Machine-learning estimates, not calculations

Calculations on cubic ScAl₃ (111) deposited on cubic VH₂ (111) with ML-predicted r2SCAN+rVV10 yield an interfacial work of separation of 2.4 J m-2.
Calculations on α-Ti₃SiC₂ (0001) deposited on orthorhombic BaH₂ (001) with ML-predicted r2SCAN+rVV10 (remark: this method failed a lab check: work of separation) yield an interfacial work of separation of 1.8 J m-2.
Calculations on monoclinic HfSe₃ (001) deposited on perovskite GdGaO₃ (001) with ML-predicted r2SCAN+rVV10 yield an interfacial work of separation of 0.7 J m-2.
Calculations on Ruddlesden-Popper Ca₃Ti₂O₇ (100) deposited on cubic CsPbCl₃ (100) with ML-predicted r2SCAN+rVV10 yield an interfacial work of separation of 0.9 J m-2.
Calculations on Fd-3m HfMo2(111) on I4/mmm Gd2BiO2(001) with ML-predicted r2SCAN+rVV10 yield an interfacial work of separation of 3.5 J m-2.
With ML-predicted r2SCAN+rVV10, we obtain for a film of Rh (001) on CaF₂ (110) (remark: this method failed a lab check: a work of adhesion's change between two substrates) an interfacial work of separation of 0.7 J m-2.
Calculations on rock-salt LiI (100) deposited on tetragonal BaZrN₂ (001) with ML-predicted r2SCAN+rVV10 yield an interfacial work of separation of 0.5 J m-2.
With ML-predicted r2SCAN+rVV10, we obtain for a film of K (110) on ThO₂ (111) (remark: this method failed a lab check: a work of adhesion's change between two substrates) an interfacial work of separation of 0.3 J m-2.
With ML-predicted r2SCAN+rVV10, we obtain for orthorhombic IrGe (001) deposited on hexagonal Pd₂Si (11-21) an interfacial work of separation of 2.8 J m-2.
With ML-predicted r2SCAN+rVV10, we obtain for a film of CuAu (101) on TiSi-terminated Ti₅Si₃ (0001) (remark: this method has passed no lab check, and failed one on pairs that react) an interfacial work of separation of 3 J m-2.
With ML-predicted r2SCAN+rVV10, we obtain for orthorhombic RuB₂ (100) deposited on hexagonal Ni₃N (11-21) an interfacial work of separation of 4 J m-2.
With ML-predicted r2SCAN+rVV10, we obtain for I4/mcm CuAl2(101) on Fm-3m PrN(100) (remark: this method failed a lab check: work of separation) an interfacial work of separation of 1.6 J m-2.
Calculations on hexagonal Sr (0001) deposited on L12 NbIr₃ (100) with ML-predicted r2SCAN+rVV10 yield an interfacial work of separation of 2.7 J m-2.
Calculations on tetragonal Hf₃Ge₂ (100) deposited on rock-salt KH (110) with ML-predicted r2SCAN+rVV10 (remark: this method failed a lab check: work of separation) yield an interfacial work of separation of 1 J m-2.
With ML-predicted r2SCAN+rVV10, we obtain for bcc Na (100) deposited on hexagonal LiO (10-10) (remark: this method failed a lab check: work of separation) an interfacial work of separation of 0.7 J m-2.
Calculations on Fm-3m Pd(110) on Fm-3m NaBr(100) with ML-predicted r2SCAN+rVV10 (remark: this method failed a lab check: work of separation) yield an interfacial work of separation of 0.7 J m-2.
Calculations on cubic YZn (100) deposited on fcc Cu (110) with ML-predicted r2SCAN+rVV10 yield an interfacial work of separation of 3.5 J m-2.
With ML-predicted r2SCAN+rVV10, we obtain for cubic GeTe (110) deposited on hexagonal K₃Sb (10-10) an interfacial work of separation of 0.5 J m-2.
With ML-predicted r2SCAN+rVV10, we obtain for orthorhombic Nb₃B₄ (001) deposited on WC-type MoP (10-11) an interfacial work of separation of 4.6 J m-2.
With ML-predicted r2SCAN+rVV10, we obtain for trigonal HfS₂ (0001) deposited on tetragonal BaHfN₂ (001) an interfacial work of separation of 0.7 J m-2.
Calculations on P42/ncm AuBr(001) on P-3m1 Ba3MgNb2O9(01-11) with ML-predicted r2SCAN+rVV10 yield an interfacial work of separation of 0.5 J m-2.
With ML-predicted r2SCAN+rVV10, we obtain for CsCl-type TbZn (110) deposited on trigonal TiSe₂ (0001) an interfacial work of separation of 1.8 J m-2.
With ML-predicted r2SCAN+rVV10, we obtain for a film of Ru (0001) on SrMoO₃ (110) (remark: this method has passed no lab check, and failed one on pairs that react) an interfacial work of separation of 2.3 J m-2.
With ML-predicted r2SCAN+rVV10, we obtain for P21/c SrBiO3(10-1) on F-43m AlSb(110) an interfacial work of separation of 2.3 J m-2.
Calculations on Li(110) on W2B(101) (CuAl2 structure) with ML-predicted r2SCAN+rVV10 (remark: this method has passed no lab check, and failed one on pairs that react) yield an interfacial work of separation of 2.6 J m-2.
With ML-predicted r2SCAN+rVV10, we obtain for tetragonal CrO₂ (100) deposited on cubic PtAl (110) an interfacial work of separation of 2.3 J m-2.
With ML-predicted r2SCAN+rVV10, we obtain for D03 Fe₃Si (111) deposited on cubic Fe (110) an interfacial work of separation of 4.4 J m-2.
Calculations on Ru(0001) on W2B(101) (CuAl2 structure) with ML-predicted r2SCAN+rVV10 (remark: this method has passed no lab check, and failed one on pairs that react) yield an interfacial work of separation of 5.5 J m-2.
Calculations on CsCl-type ThTe (111) deposited on cubic FeCo (110) with ML-predicted r2SCAN+rVV10 yield an interfacial work of separation of 3 J m-2.
With ML-predicted r2SCAN+rVV10, we obtain for I41md TaP(001) on Pnma Co2Si(001) an interfacial work of separation of 4.6 J m-2.
With ML-predicted r2SCAN+rVV10, we obtain for orthorhombic Zr₂Se (100) deposited on bcc Ta (110) an interfacial work of separation of 3 J m-2.
Calculations on Fm-3m NbN(100) on Pmn21 Ag3PS4(100) with ML-predicted r2SCAN+rVV10 (remark: this method failed a lab check: work of separation) yield an interfacial work of separation of 1 J m-2.